Estimated by a model fitted to DFT

Crystal; Space group; System; Theory; Result
periclase (magnesium oxide); -; Ag–C complex (Ag(Mg)–C(O)); ML-predicted HSE06; binding energy (positive if they attract) (Ag_Mg(0) + C_O(0) → Ag_Mg–C_O(0)) 1.55 eV
2H-WS2; P63/mmc; In on W's site next to In on W's site; estimated HSE06; binding energy (positive if they attract) (In_W(-2) + In_W(-1) → In_W–In_W(-3)) -0.91 eV
θ-alumina; -; Ge–Sr complex (Ge(Al)–Sr(Al)); ML-estimated HSE06; binding energy (positive if they attract) (Ge_Al(+1) + Sr_Al(0) → Ge_Al–Sr_Al(+1)) 0.24 eV
4H-silicon carbide; P6₃mc; Ti–Li complex (Ti(Si)–Liᵢ); ML-estimated HSE06; binding energy (positive if they attract) (Ti_Si(-1) + Li_i(+1) → Ti_Si–Li_i(0)) 1.14 eV
HZO (HfZrO₄); Pc; Sr–vacancy complex (Sr(Zr)–Vac(O)), an ordered alloy; ML-HSE06; binding energy (positive if they attract) (Sr_Zr(-2) + v_O(0) → Sr_Zr–v_O(-2)) 0.35 eV
hafnium oxide (HfO₂); Pca2₁; Co–Co complex (Coᵢ–Coᵢ); surrogate HSE06; binding energy (positive if they attract) (Co_i(-1) + Co_i(0) → Co_i–Co_i(-1)) 0.57 eV
alpha-beryllium oxide; -; Si–vacancy complex (Si(O)–Vac(Be)); ML-HSE06; binding energy (positive if they attract) (Si_O(+4) + v_Be(0) → Si_O–v_Be(+4)) 6.59 eV
wurtzite GaN; P63mc; Si on N's site next to Sr on Ga's site; ML-estimated HSE06; binding energy (positive if they attract) (Si_N(+1) + Sr_Ga(+1) → Si_N–Sr_Ga(+2)) 2.61 eV
β-gallium oxide; C2/m; O–vacancy complex (O(Ga)–Vac(Ga)); ML-HSE06; binding energy (positive if they attract) (between neutral defects) 2.74 eV
hexagonal La2O3; P-3m1; Ga on O's site next to interstitial O; ML-HSE06; binding energy (positive if they attract) (Ga_O(+3) + O_i(0) → Ga_O–O_i(+3)) 2.99 eV
wurtzite zinc oxide; P6₃mc; Ta–Ta complex (Ta(Zn)–Ta(Zn)); ML-estimated HSE06; binding energy (positive if they attract) (Ta_Zn(+1) + Ta_Zn(+1) → Ta_Zn–Ta_Zn(+2)) -0.14 eV
antiferrodistortive strontium titanate; -; Ge–N complex (Ge(Sr)–N(O)); estimated HSE06; binding energy (positive if they attract) (between neutral defects) 1.07 eV
C; Fd-3m; As on C's site next to Cl on C's site; surrogate HSE06; binding energy (positive if they attract) (As_C(0) + Cl_C(-1) → As_C–Cl_C(-1)) 4.67 eV
hafnium silicate (HfSiO₄); I4₁/amd; Be–Ga complex (Be(Si)–Ga(Hf)); estimated HSE06; binding energy (positive if they attract) (Be_Si(+1) + Ga_Hf(0) → Be_Si–Ga_Hf(+1)) 1.13 eV
rhombohedral lanthanum aluminate; -; C–vacancy complex (C(O)–Vac(O)); ML-predicted HSE06; binding energy (positive if they attract) (between neutral defects) 2.47 eV
zinc-blende ZnSe; F-43m; Ti–C complex (Ti(Zn)–Cᵢ); ML-HSE06; binding energy (positive if they attract) (Fermi level at the conduction band's bottom) 0.36 eV